ML estimates for known or invented materials (not first-principles results):

[ML-HSE06 on a learned potential's paths] Ni6Al2O9 (space group P-31m), Al_i migration, ion charge: 2, path: the easiest: barrier height for migration = 1.83 eV
[ML-r²SCAN on a learned potential's paths] cobalt blue (CoAl2O4), Co vacancy migration, ion charge: 2, path: the easiest: barrier height for migration = 1.06 eV
[ML-HSE06 on a learned potential's paths] Ba9Mg2Ti3Zn6O23 (space group Pmn21), O migration by the vacancy mechanism, charge: -2, path: the easiest: barrier height for migration = 0.62 eV
[ML-r²SCAN on a learned potential's paths] Ag2B2SeS3 (space group C2), Ag vacancy migration, ion charge: 1, path: the easiest: barrier height for migration = 0.26 eV
[ML-r²SCAN+U on a learned potential's paths] CaFeScO4 (space group P4/nmm), Sc vacancy migration, ion charge: 2, path: the easiest: barrier height for migration = 1.78 eV
[ML-r²SCAN on a learned potential's paths] KY(SeO3)2 (space group Pnma), Se migration by the interstitial mechanism, charge: 2, path: the easiest: barrier height for migration = 0.47 eV
[ML-HSE06 on a learned potential's paths] ScCrO2 (space group R-3m), Sc_i migration, ion charge: 1, path: the easiest: barrier height for migration = 1.66 eV
[ML-HSE06 on a learned potential's paths] Gd2Pb2O7 (space group Fd-3m), O migration by the vacancy mechanism, charge: -2, path: the easiest: barrier height for migration = 0.67 eV
[ML-HSE06 on a learned potential's paths] GdY16ScGa6O36 (space group Cm), Ga migration by the interstitial mechanism, charge: 2, path: the easiest: barrier height for migration = 0.96 eV
[ML-r²SCAN+rVV10 on a learned potential's paths] AgCoSe2 (space group P21/m), Ag vacancy migration, path: the easiest: barrier height for migration = 0.42 eV
[ML-HSE06 on a learned potential's paths] RbSrP3O9 (space group P-1), Rb_i migration, ion charge: 1, path: the easiest: barrier height for migration = 0.79 eV
[ML-r²SCAN+rVV10 on a learned potential's paths] SrSe (space group Fm-3m), Se_i migration, path: the easiest: barrier height for migration = 0.21 eV
[ML-r²SCAN on a learned potential's paths] K3BaW4O12 (space group Im-3m), O_i migration, path: the easiest: barrier height for migration = 0.83 eV
[ML-HSE06 on a learned potential's paths] Sr3Zr2O7 (space group I4/mmm), O vacancy migration, ion charge: -2, path: the easiest: barrier height for migration = 0.54 eV
[ML-r²SCAN on a learned potential's paths] LiPbInO4 (space group Imma), In vacancy migration, ion charge: 2, path: the easiest: barrier height for migration = 1.37 eV
[ML-HSE06 on a learned potential's paths] Na2TaNbO6 (space group R3), Na vacancy migration, ion charge: 1, path: the easiest: barrier height for migration = 1.00 eV